Task: estimate the ML-r2SCAN result for Hf6Ta4Pd5Rh5 (space group P3m1).
Answer: interband ε_2 averaged over 800–2500 nm 45.6

Q: What does ML-r2SCAN give for Mg7Pd2Ag (space group P3m1, trigonal)?
A: The interband ε_2 averaged over 800–2500 nm is 35.9.

Task: estimate the ML-r2SCAN result for Sc2TmAg5 (space group I4/mmm, tetragonal).
Answer: interband ε_2 averaged over 800–2500 nm 28.2

Task: estimate the ML-r2SCAN result for Mg4Ga2Ni5Te5 (space group I4/mcm, tetragonal).
Answer: interband ε_2 averaged over 800–2500 nm 14.7

Task: estimate the ML-r2SCAN result for LaIrCuCr (space group R3m, rhombohedral).
Answer: interband ε_2 averaged over 800–2500 nm 39.2

Task: estimate the ML-r2SCAN result for alpha-Nb2C (space group Pnma, orthorhombic).
Answer: interband ε_2 averaged over 800–2500 nm 41.3

Q: What does ML-r2SCAN give for ZrCs2 (space group P6/mmm, hexagonal)?
A: The interband ε_2 averaged over 800–2500 nm is 17.5.

Task: estimate the ML-r2SCAN result for La2PtZn4Ga3 (space group P-4m2, tetragonal).
Answer: interband ε_2 averaged over 800–2500 nm 37.3

Q: What does ML-r2SCAN give for U3Nb9Pd6Pt2Au (space group Pmma)?
A: The interband ε_2 averaged over 800–2500 nm is 60.4.

Q: What does ML-r2SCAN give for NbNi4Ru (space group F-43m, cubic)?
A: The interband ε_2 averaged over 800–2500 nm is 68.2.

Q: What does ML-r2SCAN give for Ni3PdCu2 (space group P-3m1, trigonal)?
A: The interband ε_2 averaged over 800–2500 nm is 40.1.

Task: estimate the ML-r2SCAN result for La2RhAu (space group P21/m, monoclinic).
Answer: interband ε_2 averaged over 800–2500 nm 25.5

Task: estimate the ML-r2SCAN result for TiPdAuZn (space group F-43m, cubic).
Answer: interband ε_2 averaged over 800–2500 nm 32.5

Task: estimate the ML-r2SCAN result for YPt2 (space group Fd-3m).
Answer: interband ε_2 averaged over 800–2500 nm 40.7

Task: estimate the ML-r2SCAN result for MgNiIn5 (space group P4/mmm, tetragonal).
Answer: interband ε_2 averaged over 800–2500 nm 62.1

Q: What does ML-r2SCAN give for LaPd3As2 (space group C2/m)?
A: The interband ε_2 averaged over 800–2500 nm is 33.3.

Q: What does ML-r²SCAN+rVV10 give for Eu7Er8NbTe16 (space group R-3m, rhombohedral)?
A: The interband ε_2 averaged over 800–2500 nm is 11.7.

Q: What does ML-r2SCAN give for HfCo5Ge4Pt6 (space group P2/m, monoclinic)?
A: The interband ε_2 averaged over 800–2500 nm is 36.5.

Q: What does ML-r2SCAN give for Pt3Ga2Se (space group Cmcm, orthorhombic)?
A: The interband ε_2 averaged over 800–2500 nm is 35.1.

Q: What does ML-r2SCAN give for MgNb6In (space group P4/mmm)?
A: The interband ε_2 averaged over 800–2500 nm is 53.7.

Q: What does ML-r2SCAN give for ordered Ba0.5Sr0.5Pd (space group Cmcm, orthorhombic)?
A: The interband ε_2 averaged over 800–2500 nm is 26.0.

Q: What does ML-r²SCAN+rVV10 give for PdPtGe6 (space group R-3, rhombohedral)?
A: The interband ε_2 averaged over 800–2500 nm is 52.7.

Q: What does ML-r²SCAN+rVV10 give for Dy3Bi3Te6C (space group Cmcm, orthorhombic)?
A: The interband ε_2 averaged over 800–2500 nm is 12.5.

Q: What does ML-r2SCAN give for Mg2PtSi2 (space group P4/mbm, tetragonal)?
A: The interband ε_2 averaged over 800–2500 nm is 8.0.